Predictions of a model fitted to DFT for real and hypothetical materials.

## amorphous Al₀.₄₅Si₀.₄₅Sr₀.₁O₁.₃₉₁N₀.₁₉
ML-HSE06 results
remark: a learned potential made the glass
estimated Eg including tail states: 4.67 eV

## amorphous Sb₁₅Te₇₂Se₁₃ (at.%)
ML-HSE06 results
remark: a learned potential made the glass
estimated Eg excluding tail states: 1.14 eV

## amorphous Ga₀.₄₈Al₀.₄₈Mg₀.₀₄O₁.₁₇N₀.₂₀₇
ML-HSE06 results
remark: a learned potential made the glass
estimated Eg including tail states: 3.77 eV

## amorphous Si11As12Se77
ML-r²SCAN+D3 results
remark: a learned potential made the glass
estimated Eg excluding tail states: 1.78 eV

## amorphous (Ta₂O₅)₀.₃₇(Al₂O₃)₀.₃₄(La₂O₃)₀.₂₉
ML-HSE06 results
remark: a learned potential made the glass
estimated Eg including tail states: 5.18 eV

## amorphous Si48La40Sc12 oxide
ML-r2SCAN results
remark: a learned potential made the glass
estimated Eg including tail states: 4.53 eV

## amorphous As₁₇Sb₁₈S₆₅ (at.%)
ML-HSE06 results
remark: a learned potential made the glass
estimated Eg excluding tail states: 2.34 eV

## amorphous Si42Al42La13Sr3 oxide
ML-HSE06 results
remark: a learned potential made the glass
estimated Eg including tail states: 5.59 eV